Surrogate-model predictions

- Co(0001) [P6<sub>3</sub>/mmc] deposited on BaAgP(10-10) [P6<sub>3</sub>/mmc]: ML-r²SCAN+rVV10 (remark: this method failed a lab check: work of separation) W<sub>sep</sub> 1.67 J/m2
- Pm-3m VTc(110) on Pnma Cr3C2(101): ML-r²SCAN+rVV10 W<sub>sep</sub> 5 J/m2